Sr2Y2O5 (space group Pnma)
functional: ML-r²SCAN
electron effective mass: 0.56 m₀

NaLiAc2Zn2F12 (space group C222)
functional: ML-r²SCAN+U
electron effective mass: 0.58 m₀

Mg3ZnAs4O16 (space group P4mm)
functional: ML-r²SCAN+U
electron effective mass: 2.16 m₀

Ca2ZrGeO6 (space group Fm-3m)
functional: ML-r²SCAN
electron effective mass: 1.07 m₀

C8H6CrO4 (space group P-1)
functional: ML-r²SCAN+rVV10
electron effective mass: 11.6 m₀

Sr3Y2P4 (space group C2/c)
functional: ML-r²SCAN
electron effective mass: 0.80 m₀

Sr2Zn4BiSb2P5 (space group P21/m)
functional: ML-r²SCAN+rVV10
electron effective mass: 0.254 m₀

HoPuNi2GeO8 (space group P4/mmm)
functional: ML-r²SCAN
electron effective mass: 10.0 m₀

BaSr2Cu3O6 (space group R3)
functional: ML-r²SCAN+U
electron effective mass: 2.68 m₀

rhombohedral SmOF
functional: ML-r²SCAN
electron effective mass: 1.48 m₀

La7Ta3W4O30 (space group P-1)
functional: ML-r²SCAN
electron effective mass: 6.4 m₀

Tl5YS4 (space group C2/m)
functional: ML-r²SCAN+rVV10
electron effective mass: 0.36 m₀

Mg2(OH)3Cl (space group Pnma)
functional: ML-r²SCAN
electron effective mass: 0.45 m₀

AgRhSe2 (space group P63/mmc)
functional: ML-r²SCAN
electron effective mass: 0.28 m₀

Ba4AlGa3Ni2O12 (space group C2)
functional: ML-r²SCAN+U
electron effective mass: 2.24 m₀

Ba3SeS2 (space group P-3m1)
functional: ML-r²SCAN+rVV10
electron effective mass: 0.44 m₀

C26H28O4 (space group P-1)
functional: ML-r²SCAN+rVV10
electron effective mass: 6.6 m₀

Sr8SnPb7O24 (space group C2)
functional: ML-r²SCAN
electron effective mass: 0.29 m₀

AsON3H6 (space group P21/c)
functional: ML-r²SCAN+rVV10
electron effective mass: 0.64 m₀

CdZnGeSe4 (space group P2/c)
functional: ML-r²SCAN+rVV10
electron effective mass: 0.207 m₀

SrSe (space group Pm-3m)
functional: ML-r²SCAN+rVV10
electron effective mass: 0.41 m₀

CdInClO6 (space group P-31c)
functional: ML-r²SCAN
electron effective mass: 0.39 m₀

ordered CaI0.5Br1.5 (space group I-4)
functional: ML-r²SCAN+rVV10
electron effective mass: 0.80 m₀

Na4Sn3GeP4 (space group R3m)
functional: ML-r²SCAN+rVV10
electron effective mass: 0.32 m₀

CdIn15O24 (space group Cm)
functional: ML-r²SCAN+rVV10
electron effective mass: 1.86 m₀

MgNiGa4O8 (space group R3m)
functional: ML-r²SCAN+U
electron effective mass: 0.29 m₀

Al2HfS5 (space group Cmcm)
functional: ML-r²SCAN
electron effective mass: 0.69 m₀

K2Bi8S13 (space group C2/m)
functional: ML-r²SCAN+rVV10
electron effective mass: 0.33 m₀

BaMnF4 (space group Cmc21)
functional: ML-r²SCAN+U
electron effective mass: 0.55 m₀

Li2SnCl6 (space group P-31m)
functional: ML-r²SCAN+rVV10
electron effective mass: 1.01 m₀

Na8TiP4 (space group Fd-3m)
functional: ML-r²SCAN
electron effective mass: 3.8 m₀

K2Li6Ag2Te5S3 (space group C2)
functional: ML-r²SCAN
electron effective mass: 0.36 m₀